Estimates from a network trained on simulations for real and hypothetical materials (not simulated directly)

P0.11Se0.65S0.24 glass
functional: ML-r2SCAN with HSE06's shift
remark: a learned potential made the glass; this method failed a lab check
estimated Tauc gap energy ET: 1.67 eV

HfRh on amorphous HfSiO4 with 2 O/nm² between them
functional: ML-r²SCAN
remark: a learned potential made the glass
work per unit area to separate the interface without relaxation: 2.54 J m-2

monoclinic Sr2InGeP in P21/m, missing phosphorus atom
functional: ML-DD-RSH-CAM
remark: further charges may be stable
donor level (+1/0) above Ev: 0.47 eV

(1 0 0)-oriented cubic Cr16Se7 surface in I-43m
functional: ML-RPBE
S adsorption energy (RPBE): -1.91 eV

cubic Zr8Ir5Ag3Sn6Sb2 in I-43m
functional: ML-HSEsol
estimated bandgap energy: 0.97 eV

CeHf2Se6 in P-31m
functional: ML-r2SCAN+D4
B0: 28.5 GPa

(11-23)-oriented rhombohedral MnFe6Pt surface in R-3m
functional: ML-r²SCAN
surface energy: 2.29 J m-2

CuAl2 on ZnSe(110)
functional: ML-r2SCAN with HSE06 band edges
remark: this method failed a lab check
n-type Schottky barrier: 0.64 eV

tetragonal Sr2AuIn4Ge3 in P-4m2
functional: ML-r²SCAN
ΔHf: -0.37 eV/atom

tetragonal Hf2Cu2Ga in P4/mbm
functional: ML-r²SCAN
plasma frequency: 3.47 eV

cubic Cu3Y4O12 in Im-3, neutral missing oxygen atom, O-rich
functional: ML-r²SCAN
formation energy E_f: -0.11 eV

triclinic Ca2Sc5Ni11Ir4 in P-1
functional: ML-r²SCAN
modulus of rigidity: 60 GPa

MoSi2(110)/single-layer Sb2Te3 contact
functional: ML-r2SCAN+rVV10
energy per unit area to separate the interface into unrelaxed slabs: 1.23 J m-2

W(110) on Hf-ended SrHfO3(010) (orthorhombic perovskite structure)
functional: ML-r2SCAN+rVV10 with HSE06 band edges
n-type Schottky barrier: 2.07 eV

Ba(110)–Mo2C(110) interface
functional: ML-r2SCAN+rVV10
remark: this method failed a lab check
interface separation energy: 2.17 J m-2

amorphous In42Ti38Ga20 oxide
functional: ML-r2SCAN with HSE06's shift
remark: a learned potential made the glass; this method failed a lab check
estimated Tauc gap energy ET: 3.80 eV